Neural-network predictions for known or invented materials.

a cubic ScPt$_{3}$(100) contact to monoclinic HfS$_{3}$(001) was studied in ML-r2SCAN+rVV10 with HSE06 band edges (remark: this method failed a lab check), where its electron barrier height equals 0.20 eV.
Within ML-r2SCANh, HgGa18P18S (R3) (remark: without LO-TO splitting) is found to have a highest optical phonon frequency at Γ of 397 cm-1.
Within ML-r²SCAN, AlNaF$_{6}$ (R$\bar{3}$) is found to have a shear modulus of 15.6 GPa.
Within ML-r²SCAN, a (101) slab of Pd$_{4}$AuZr$_{5}$ (P4/mmm) is found to have a work function Φ of 3.75 eV.
Within ML-HSE06 + SOC, a Ga$_{0.9375}$Al$_{0.0625}$N/Zn$_{0.75}$Cd$_{0.25}$O heterostructure, (0001) orientation, at the in-plane lattice constant of AlN (remark: this method failed a lab check) is found to have a conduction band discontinuity ΔE$_{c}$ (positive if higher in Cd$_{0.25}$Zn$_{0.75}$O) of -1.05 eV.
Within ML-r2SCAN+D3, non-crystalline gallium-arsenic-sulfur (49 at.% Ga, 25 at.% As and 26 at.% S) (remark: a learned potential made the glass) is found to have an energy of formation per atom of -0.47 eV per atom.
Within ML-r²SCAN, non-crystalline ZrWB (atomic ratio Zr:W:B = 51:8:41) (remark: a learned potential made the glass) is found to have a ΔE$_{form}$ of -0.29 eV per atom.
non-crystalline HfSb$_{6}$Se$_{3}$ was studied in ML-r2SCAN with HSE06's shift (remark: a learned potential made the glass; this method failed a lab check), where its predicted Tauc gap energy E$_{T}$ equals 0.55 eV.
P6/mmm ThNi2(0001) on P-4m2 Si3Ge(110) [diamond structure (100)] was studied in ML-r2SCAN+rVV10 with HSE06 band edges (remark: this method failed a lab check), where its electron barrier height equals 0.41 eV.
Within ML-r²SCAN, ZnBeP$_{4}$ (P4$_{1}$) (T/K = 300) is found to have a lattice contribution to thermal conductivity in the isotopically pure limit of 25.2 W/m-K.
the crystalline WTiN$_{2}$/a-HfO$_{2}$ interface, interfacial oxygen 2 nm⁻² was studied in ML-r²SCAN (remark: a learned potential made the glass; this method failed a lab check), where its effective work function of the metal on the dielectric equals 4.34 eV.
amorphous Zr45Nb37Si18 oxide was studied in ML-r²SCAN (remark: a learned potential made the glass), where its ε(0) equals 17.8.